Surrogate-model predictions

surrogate r²SCAN+rVV10 run on P63/mmc Ti2InN(0001)/P63/mmc Co(10-10) stack finished: interface separation energy = 5.03 J/m2
surrogate r²SCAN+rVV10 run on Ti(0001) on SiC(110) (zinc blende structure) (remark: this method failed its lab check) finished: work of interfacial separation per unit area = 4.68 J/m2
surrogate r²SCAN+rVV10 run on F-43m BN(100)/I4/mmm Ca2ZnN2(001) stack finished: interface separation energy = 4.99 J/m2
surrogate r²SCAN+rVV10 run on P63/mmc Tm(0001) on Pm-3m TiTc(100) finished: interface separation energy = 4.03 J/m2
surrogate r²SCAN+rVV10 run on Pnma TiSi(210)/I4/mmm In(001) stack finished: interface separation energy = 1.49 J/m2
surrogate r²SCAN+rVV10 run on Im-3m Ta(110)/Pm-3m LiTl(100) stack finished: interface separation energy = 2.32 J/m2
surrogate r²SCAN+rVV10 run on P6222 NbGe2(10-10)/P-1 HfZrO4(101) [baddeleyite (-101)] stack (remark: this method failed a lab check: work of separation) finished: interface separation energy = 1.81 J/m2
surrogate r²SCAN+rVV10 run on Fd-3m Ge(100)/R-3m CuAlO2(01-12) stack finished: interface separation energy = 0.84 J/m2
surrogate r²SCAN+rVV10 run on Pm-3m TbZn(110)/Im-3m Mo(110) stack finished: interface separation energy = 3.47 J/m2
surrogate r²SCAN+rVV10 run on R-3m TlBiS2(0001)/Fm-3m Rb2O(111) stack finished: interface separation energy = 0.63 J/m2
surrogate r²SCAN+rVV10 run on P42/mnm IrO2(110)/Fm-3m NdSe(100) stack finished: interface separation energy = 3.1 J/m2
surrogate r²SCAN+rVV10 run on P6/mmm LaGa2(10-11)/C2/c Ba2ZnO3(001) stack (remark: this method failed a lab check: work of separation) finished: interface separation energy = 1.25 J/m2
surrogate r²SCAN+rVV10 run on Fd-3m Bi2Ru2O7(100)/Pm-3m Ni3Si(100) stack finished: interface separation energy = 2.49 J/m2
surrogate r²SCAN+rVV10 run on R-3m La2GeI2(0001) on Fm-3m LiBr(110) finished: interface separation energy = 0.2 J/m2
surrogate r²SCAN+rVV10 run on P6/mmm YCo5(10-10)/Pm-3n V3Sb(100) stack finished: interface separation energy = 4.54 J/m2
surrogate r²SCAN+rVV10 run on P63mc KSnAs(10-10)/Pm-3m CsCl(100) stack finished: interface separation energy = 0.36 J/m2
surrogate r²SCAN+rVV10 run on Pm-3m Pd3Sn(110)/Cmcm Fe3Al2Si4(021) stack finished: interface separation energy = 3.74 J/m2
surrogate r²SCAN+rVV10 run on P42/n Zr3Si(100)/I4/mmm Sr2ZnN2(001) stack (remark: this method failed a lab check: work of separation) finished: interface separation energy = 2.44 J/m2
surrogate r²SCAN+rVV10 run on Pnma FeB(210)/P4mm BaTiO3(100) stack (remark: this method failed a lab check: work of separation) finished: interface separation energy = 1.7 J/m2
surrogate r²SCAN+rVV10 run on Pnnm CrB4(001)/Pm-3m RuAl(111) stack finished: interface separation energy = 4.41 J/m2
surrogate r²SCAN+rVV10 run on I4/mmm CaO2(001) on P4/nmm SrHCl(001) finished: interface separation energy = 0.25 J/m2
surrogate r²SCAN+rVV10 run on Fd-3m C(110)/R-3 BaSnF6(01-12) stack finished: interface separation energy = 0.5 J/m2
surrogate r²SCAN+rVV10 run on P4/nmm HfSiS(001)/F-43m BN(100) stack (remark: this method failed a lab check: work of separation) finished: interface separation energy = 2.07 J/m2
surrogate r²SCAN+rVV10 run on Fm-3m Cu(100)/I4/mmm K2MgH4(001) stack (remark: this method failed a lab check: work of separation) finished: interface separation energy = 0.67 J/m2
surrogate r²SCAN+rVV10 run on P6/mmm La10Si8O3(10-10)/Pnnm FeSe2(001) stack (remark: this method failed a lab check: work of separation) finished: interface separation energy = 1.93 J/m2
surrogate r²SCAN+rVV10 run on Im-3m Ta(100) on P-3m1 PtSe2(0001) finished: interface separation energy = 2.77 J/m2
surrogate r²SCAN+rVV10 run on P4/nmm TaMoN(001)/Pca21 HfO2(110) stack (remark: this method failed a lab check: work of separation) finished: interface separation energy = 1.68 J/m2
surrogate r²SCAN+rVV10 run on Fm-3m InTe(100) on Fm-3m Au(100) finished: interface separation energy = 1.36 J/m2
surrogate r²SCAN+rVV10 run on Pm-3m SmRh(110)/P-3m1 TiSe2(0001) stack finished: interface separation energy = 1.65 J/m2
surrogate r²SCAN+rVV10 run on Pm-3m CsAu(110)/P2/c ScNbO4(110) stack finished: interface separation energy = 0.49 J/m2
surrogate r²SCAN+rVV10 run on Pm-3m CoAl(100)/P4132 Mo3Al2C(100) stack finished: interface separation energy = 5.57 J/m2
surrogate r²SCAN+rVV10 run on Pmmn TaNi3(010)/P6222 NbGe2(0001) stack finished: interface separation energy = 4.16 J/m2